Machine-learning estimates, not calculations

At the surrogate HSE06 level, the B-In pair (BGa–InGa) in beta-gallium oxide shows an association energy (positive if bound) for n-type limit, EF = Ec of 0.16 eV.
At the ML-estimated HSE06 level, the Mn-vacancy pair (MnHf–VO) in HZO (Pc) (ordered alloy) (remark: shallow levels aren't counted) shows an ε(0/-) − Ev of 4.12 eV.